Estimated by a model fitted to DFT

Pm-3m Sc3InN(100) on P21/m TiS3(10-1) was studied in ML-predicted r²SCAN+rVV10 (remark: this method failed a lab check: work of separation), where its ideal work of separation equals 3.13 J/m2.
Within ML-predicted r²SCAN+rVV10, Pd(111) on top of ThTe(110) is found to have an ideal work of separation of 3.71 J/m2.
P6/mmm YB2(11-20) on Fm-3m Ag(111) was studied in ML-predicted r²SCAN+rVV10, where its ideal work of separation equals 1.94 J/m2.
Within ML-predicted r²SCAN+rVV10, PdSb2(100) on top of Fe(100) is found to have an ideal work of separation of 2.43 J/m2.
Cu(111) on top of Ti3O(10-11) was studied in ML-predicted r²SCAN+rVV10, where its ideal work of separation equals 3.37 J/m2.
Within ML-predicted r²SCAN+rVV10, P6/mmm ZrB2(10-11) on Pnma HfSi(110) is found to have an ideal work of separation of 3.14 J/m2.
TaRu(110) on top of ThIr5(0001) was studied in ML-predicted r²SCAN+rVV10, where its ideal work of separation equals 6.02 J/m2.
Within ML-predicted r²SCAN+rVV10, MoP2(111) on top of LuRh2(111) is found to have an ideal work of separation of 3.61 J/m2.
Within ML-predicted r²SCAN+rVV10, ZrSi2(021) on top of HgIn(01-12) is found to have an ideal work of separation of 1.33 J/m2.
La2O2S(0001) on top of LiI(100) was studied in ML-predicted r²SCAN+rVV10, where its ideal work of separation equals 0.55 J/m2.
Within ML-predicted r²SCAN+rVV10, Pt3Si(11-1) on top of PtCoO2(01-12) is found to have an ideal work of separation of 2.23 J/m2.
Within ML-predicted r²SCAN+rVV10, Pnma BaI2(101) on F-43m BeSe(110) is found to have an ideal work of separation of 0.4 J/m2.